Properties predicted by machine learning for possibly hypothetical materials (not simulated directly)

We ran ML-r²SCAN+rVV10 with HSE06 band edges on a film of V(110) on BaMg2P2(0001) (remark: this method failed a lab check) and found that its n-SBH is 0.0 eV.
When F10 K3 Rb2 Tl5 [P21/m, #11] is calculated with ML-r2SCAN, the average electron effective mass is 0.7 m₀.
When amorphous Si50Ca35Ni15 oxide is calculated with ML-r²SCAN with HSE06's shift (remark: a learned potential made the glass; this method failed a lab check), the predicted band gap energy by the Tauc method is 5.2 eV.
When N5 V6 [C2/m, #12] is calculated with ML-r²SCAN, quasi-harmonic to first order, the mean linear thermal expansion coefficient at 300 K from r2SCAN is 7 10⁻⁶/K.